A fitted model's guesses for materials that may not exist (not simulated directly)

ML-r2SCAN meta-GGA run on Ni2TePd8Pt6 [P-4m2] finished: ρ(300 K) = 26.2 μΩ·cm
ML-DFT (PBEsol) run on NiBa2Cu [P63/mmc] finished: ρ(300 K) = 31.9 μΩ·cm
ML-r2SCAN meta-GGA run on Rh2Sn2NiBa3 [Imma] finished: ρ(300 K) = 84 μΩ·cm
ML-DFT (PBEsol) run on ZnYGe [P-6m2] finished: ρ(300 K) = 27.3 μΩ·cm
ML-DFT (PBEsol) run on Pr15VSi12Os [Fm-3m] finished: ρ(300 K) = 199 μΩ·cm
ML-r2SCAN meta-GGA run on Y2As3O5 [R-3m] finished: ρ(300 K) = 25.8 μΩ·cm
ML-r2SCAN meta-GGA run on Ca2Ni3B21Rh14 [Imm2] finished: ρ(300 K) = 54 μΩ·cm
ML-r2SCAN meta-GGA run on GaNi6Cr [Fm-3m] finished: ρ(300 K) = 23.7 μΩ·cm
ML-DFT (PBEsol) run on Cr3V3C [Fd-3m] finished: ρ(300 K) = 72 μΩ·cm
ML-r2SCAN meta-GGA run on Co6Mn2Mg2LaGe2C6 [P63mc] finished: ρ(300 K) = 91 μΩ·cm
ML-r2SCAN meta-GGA run on Sc3Zr16N15 [I4/mcm] finished: ρ(300 K) = 47 μΩ·cm
ML-r2SCAN meta-GGA run on InAu3Ag4 [C2/m] finished: ρ(300 K) = 5.8 μΩ·cm
ML-PBEsol + spin-orbit coupling run on Ba3Nb3Si6Tc2Au6 [C2] finished: ρ(300 K) = 123 μΩ·cm
ML-DFT (PBEsol) run on Mo4Cu2N [Fd-3m] finished: ρ(300 K) = 54 μΩ·cm
ML-r2SCAN meta-GGA run on AlZn4La2Ge3 [P-4m2] finished: ρ(300 K) = 29.0 μΩ·cm
ML-r2SCAN meta-GGA run on CuZn12Mg7Dy4 [Amm2] finished: ρ(300 K) = 33.3 μΩ·cm
ML-r2SCAN meta-GGA run on Ce4P3S [Pmmn] finished: ρ(300 K) = 39.6 μΩ·cm
ML-DFT (PBEsol) run on Ti3VPN [P63/mmc] finished: ρ(300 K) = 53 μΩ·cm
ML-PBEsol + spin-orbit coupling run on CdOsEr2 [P4/mmm] finished: ρ(300 K) = 16.8 μΩ·cm
ML-r2SCAN meta-GGA run on Mg5Pd3Y2 [P4mm] finished: ρ(300 K) = 22.1 μΩ·cm
ML-r2SCAN meta-GGA run on Pt3Pd2Mg2 [C2/m] finished: ρ(300 K) = 20.7 μΩ·cm
ML-DFT (PBEsol) run on Cr2Ti5SiN4 [F-43m] finished: ρ(300 K) = 91 μΩ·cm
ML-r2SCAN meta-GGA run on Hf3B2C2 [R-3m] finished: ρ(300 K) = 11.4 μΩ·cm
ML-r2SCAN meta-GGA run on Au2Hf [I4/mmm] finished: ρ(300 K) = 18.9 μΩ·cm
ML-r2SCAN meta-GGA run on GaTi4B7 [Cmcm] finished: ρ(300 K) = 15.9 μΩ·cm
ML-DFT (PBEsol) run on Rh13Ga [I-42m] finished: ρ(300 K) = 26.2 μΩ·cm
ML-r2SCAN meta-GGA run on LaPd2PtAu [P4/mbm] finished: ρ(300 K) = 15.9 μΩ·cm
ML-r2SCAN meta-GGA run on PdMg2Ag [P-3m1] finished: ρ(300 K) = 4.62 μΩ·cm
ML-PBEsol + spin-orbit coupling run on PtMo [Pmma] finished: ρ(300 K) = 19.3 μΩ·cm
ML-r2SCAN meta-GGA run on Ag4KS3 [P4/mmm] finished: ρ(300 K) = 78 μΩ·cm
ML-r2SCAN meta-GGA run on Bi7AlO4 [R3m] finished: ρ(300 K) = 72 μΩ·cm
ML-r2SCAN meta-GGA run on Cu4CoLa10Te4C [C2221] finished: ρ(300 K) = 177 μΩ·cm